Please note that all values here are machine-learned estimates of the indicated method's results, not actual calculations or measurements. Some random noise has been added.

The ML-HSE06 hybrid DFT number for the E<sub>b</sub> (isolated defects minus complex) for neutral pair from neutral constituents of the phosphorus-zirconium pair (P<sub>O</sub>–Zr<sub>i</sub>) in cubic indium oxide is 2.2 eV.
Note that the ML-HSE06 hybrid DFT E_b (neutral defects, isolated defects minus complex) for Re on N's site next to interstitial N in Si2N2O (Cmc21) is 4.67 eV.
Note that the ML-HSE06 hybrid DFT E_bind (neutral defects, positive = bound) for Mn on Hf's site next to interstitial Ti in HfZrO4 (Pc, an ordered alloy) is 6.8 eV.
Next is the first-neighbour pair formed by an adsorbed vanadium atom and an extra Fe atom on the monolayer in single-layer MoS$_2$, where ML-HSE06 hybrid DFT puts the binding energy (separated minus paired, all defects neutral) at 2.0 eV.
Based on ML-HSE06 hybrid DFT, the E_b (positive if bound) for neutral pair from neutral constituents for the F(S)–Cl(S) complex in 2H-tungsten disulphide is estimated at 0.90 eV.
For the tungsten-zirconium pair (W_i–Zr_i) in cubic boron arsenide, we find the ML-HSE06 hybrid DFT E_bind (neutral pair from neutral constituents, positive if bound) to be 1.4 eV.
Going by ML-HSE06 hybrid DFT, the complex binding energy (neutral pair from neutral constituents, energy cost of separating the pair) for the Sb-Na pair (Sb_Al–Na_Al) in wurtzite AlN (P63mc) should be about 5.2 eV.
The complex binding energy (energy released on pairing) for neutral defects obtained with ML-HSE06 hybrid DFT for the carbon-hafnium pair (C(Zr)–Hf(i)) in monoclinic ZrO2 (P21/c) is 4.2 eV.
Based on ML-HSE06 hybrid DFT, the binding energy (neutral pair from neutral constituents, positive means attraction) for Ca on the Si site next to an interstitial Pd atom in sinoite (Si2N2O) is estimated at 4.8 eV.
In the case of a pair made of interstitial Cl and interstitial Zn in alpha-Al₂O₃ (#167), the binding energy (positive if they attract) (between neutral defects) from ML-HSE06 hybrid DFT is 5.75 eV.
